Estimates, from a fitted model

Columns: ML-estimated band gap [electron volts]; ML-estimated volume per atom [Å³]; ML-estimated formation enthalpy [eV/atom]; ML-estimated bulk modulus K [GPa]
strontium pyroarsenate (Sr$_{2}$As$_{2}$O$_{7}$), 4.81 14.86 -2.4 73
AlY$_{3}$S$_{6}$ (P2$_{1}$2$_{1}$2), 3.04 22.5 -2.1 74
Ag3SbSe3 (R3c), 1.63 24.0 -0.18 26.5
BiHg$_{2}$InSe$_{5}$, 1.39 27.2 -0.37 35.9
CuCSO$_{0.7}$Te$_{0.3}$, 2.28 18.34 -0.32 23.8
Ca$_{3}$SeS$_{2}$, 4.14 24.0 -2.4 59
Rb2Sb3.2As0.8S7, 1.88 27.9 -0.60 19.7
NaGaSe1.8Te0.2O6, 4.79 13.46 -1.5 46.5
Cs$_{6}$PBrO$_{5}$, 3.80 28.4 -2.1 23.3
P0.5Cu0.5O1.97 (Pa-3), 2.24 11.40 -1.7 61
Zn$_{0.91}$Mn$_{0.09}$S, 3.47 19.90 -1.0 76
In$_{2}$KTe$_{3}$I, 1.73 38.0 -0.70 15.0
Tb5C2Cl9, 1.42 23.9 -2.2 44.0
Y$_{2}$SeCl$_{4}$, 3.79 27.2 -2.5 33.9
Cs$_{2}$Ag$_{0.94}$Na$_{0.06}$VO$_{4}$, 2.81 20.8 -2.0 34.6
ordered MnSe$_{0.5}$S$_{0.5}$, 2.92 22.1 -0.9 52